Source of all values: a machine-learned model estimating the named method's output, not calculations or measurements. Some random noise has been added.

Evaluating the separation energy per unit area (after relaxation, impurity kept on the side that minimizes the energy) for Pd(111)/ZrO2(101) (tetragonal zirconia type) with fluorine at a coverage of 3/4 ML between film and substrate (remark: this method failed a lab check: a work of adhesion's change between two substrates) with ML-estimated r2SCAN+rVV10 gives 1.8 J/m².
Q: What is the ML-estimated HSE06 binding energy (positive if they attract) (between neutral defects) for the Ca-Ru pair (Ca_Ge–Ru_Ge) in germanium? A: about 1.41 eV.
The ML-estimated HSE06 functional places the E_bind (neutral pair from neutral constituents, > 0 is attractive) for a complex of a substitutional Au impurity at the Ge site and a substitutional N impurity at the Ge site in zincblende Si0.5Ge0.5 (long-range-ordered alloy) at 0.7 eV.
[ML-estimated r2SCAN+rVV10] The work of separation (relaxed, with the impurity staying on whichever surface gives the lower energy) for an interface holding oxygen impurities at 7.3e14 cm⁻² between Bi(0001) and W-terminated CuAl2-type W2B(001) (remark: this method has passed no lab check, and failed one on pairs that react) is 0.85 J/m².
For reference, the ML-estimated r²SCAN dopant segregation energy for one hydrogen atom in an interstitial position sitting between the amorphous La0.8Si0.2O1.6 film and the Si(100) surface (remark: an idealized interface; a learned potential made the glass) is -0.8 eV.
Based on ML-estimated r2SCAN+rVV10, the work of adhesion (energy per area to part the interface into relaxed surfaces, leaving the impurity where the energy is lower) for the Au(111)/SrO-terminated cubic perovskite-type SrTiO3(001) junction incorporating 0.17 ML of boron (remark: this method failed a lab check: a work of adhesion's change between two substrates) is estimated at 1.3 J/m².
Modelling Cl on O's site next to interstitial H in monoclinic ZrO2 (P21/c) with ML-estimated HSE06, one finds that the binding energy (positive if they attract) (between neutral defects) is about 0.2 eV.
Within ML-estimated HSE06, the binding energy (positive if they attract) (between neutral defects) for a substitutional nickel dopant paired with the zinc interstitial in α-germanium comes to about 1.53 eV.
In this work, the work of separation (relaxed separated slabs minus the joined interface, per unit area, with the impurity on its preferred side) for W(110) bonded to Ti-terminated Mn5Si3-type Ti5Si3(0001) with a sheet density of 8.4e14 carbon atoms per cm² in between (remark: this method has passed no lab check, and failed one on pairs that react) at the ML-estimated r2SCAN+rVV10 level is 4.1 J/m².
Using ML-estimated r²SCAN, we find that the interfacial dopant segregation energy for the Ni_i defect at the interface between PtAl2 (relaxed from COD 9009032) and Ge(100) (remark: an idealized interface) is about -1.7 eV.
For the pair binding energy for neutral pair from neutral constituents (positive = bound) of the complex formed by a Mn-on-Si substitution and a N-on-O substitution (Mn_Si–N_O) in HfSiO₄ (I4₁/amd), ML-estimated HSE06 yields 1.94 eV.
Estimated binding energy of the complex (positive means attraction) for neutral pair from neutral constituents for cobalt replacing aluminum next to a chlorine interstitial defect in theta-Al<sub>2</sub>O<sub>3</sub> (ML-estimated HSE06): 1.38 eV.
Question: For a nearest-neighbor Mg_Ge–Be_Si pair in zinc blende Si0.5Ge0.5 (F-43m, cubic, an ordered alloy), what is the binding energy (positive if they attract) (between neutral defects) in ML-estimated HSE06? Answer: 1.0 eV.
ML-estimated r²SCAN predicts the dopant segregation energy (positive if the dopant prefers the semiconductor interior to every interface site) for bismuth on a host lattice site at the plane of contact between amorphous Sc0.6La0.4O1.5 and Si(100) (remark: an idealized interface; a learned potential made the glass) to be about -0.3 eV.
Checked the ML-estimated HSE06 binding energy (positive if they attract) (between neutral defects) for the P<sub>O</sub>-Na<sub>i</sub> associate in α-SnO and got about 1.3 eV.
For reference, the ML-estimated HSE06 binding energy (drop in energy from two distant neutral defects to one neutral pair) for a single copper adatom and tungsten occupying one Mo site side by side in single-layer MoSe2 is 1.21 eV.
The incremental interstitial binding energy that ML-estimated HSE06 assigns to one manganese atom in an interstitial position attached to a single Si4V defect in diamond-cubic Ge (Fd-3m) (remark: all defects neutral) is about 4.18 eV.
[ML-estimated HSE06] The binding energy (positive if they attract) (between neutral defects) for interstitial S next to interstitial vanadium in zinc-blende SiGe (F-43m, an ordered alloy) is about 0.97 eV.
